Estimated by a model fitted to DFT

According to ML-HSE06, Sn on Si's site next to a vacancy of Si in quartz (SiO2) (space group P3221) has a stabilization energy of the pair in Sn_Si(0) + v_Si(-4) → Sn_Si–v_Si(-4) of 1.31 eV. According to ML-HSE06, a nearest-neighbor pair of a vacant Ga site and a Te atom occupying a N site in wurtzite GaN (space group P63mc) has a binding energy (positive if they attract) (between neutral defects) of 5.98 eV. According to ML-predicted HSE06 hybrid DFT, a substitutional O impurity next to a vanadium interstitial defect in diamond cubic Si (space group Fd$\bar{3}$m, no. 227) has an E$_{b}$ for O$_{Si}$′ + vanadium$_{i}^{×}$ ⇌ (O$_{Si}$-vanadium$_{i}$)′ (energy cost of separating the pair) of 2.31 eV. At the estimated HSE06 level, the Sc_Si-Be_i pair in 4H-SiC shows a Fermi-level-dependent binding energy at the conduction band's bottom of 0.54 eV. At the ML-predicted HSE06 level, silicon on the indium site beside beryllium on the indium site in bixbyite In2O3 shows a pair binding energy (Be_In(-1) + Si_In(+1) → Be_In–Si_In(0)) of 0.64 eV. According to surrogate HSE06, Al on Hf's site next to Nb on Hf's site in o-HfO2 (space group Pca21) has a pair binding energy for a Fermi level at the host's own trapped hole's level of 0.18 eV. According to ML-HSE06, the 1NN complex of substitutional In on the Ge site with the C-on-O substitution in rutile GeO2 (remark: shallow levels aren't counted) has a +1/-1 level relative to the VBM of 2.41 eV. According to ML-HSE06, Hf substituting for Ga and In on the Ga sublattice on neighbouring sites in zinc-blende GaAs (space group F-43m) has a binding energy (positive if they attract) (Fermi level at the valence band's top) of 0.01 eV. At the ML-HSE06 level, F on the N site paired with interstitial Na in BN (space group F-43m) (remark: shallow levels aren't counted) shows a transition level above valence band (+1/-1) of 4.37 eV. According to surrogate HSE06, a Ca_Mg substitution paired with Zr substituting for Mg in periclase (MgO) (remark: shallow levels aren't counted) has a +1/0 level relative to the VBM of 5.47 eV. According to ML-HSE06, the Be_Al-O_i complex in θ-Al2O3 has a complex binding energy with E_F at mid-gap of 0.56 eV. At the ML-HSE06 level, the first-neighbour pair formed by the Ga_i defect and interstitial N in β-Ga2O3 shows a complex binding energy with E_F at the conduction band's bottom of 1.45 eV. According to ML-predicted r2SCAN, Mn atom at an interstitial site [0] in ZnTe (zinc-blende) has a migration barrier of 0.45 eV. At the ML-predicted HSE06 level, I in place of one Ge atom next to P substituting for Ge in SiGe, ordered as zinc blende (the real alloy is random) (remark: shallow levels aren't counted) shows a +1/0 transition level relative to the CBM (downward) of 0.31 eV. At the ML-predicted HSE06 level, Sn on Sc's site next to interstitial vanadium (V, which isn't a vacancy) in cubic Sc2O3 (space group Ia-3) (remark: shallow levels aren't counted) shows a (0/-1) level relative to the valence band maximum of 4.96 eV. At the ML-predicted HSE06 level, the As_O-La_Zr complex in monoclinic ZrO2 (remark: shallow levels aren't counted) shows a CBM-referenced depth of ε(+2/+1) of 2.88 eV.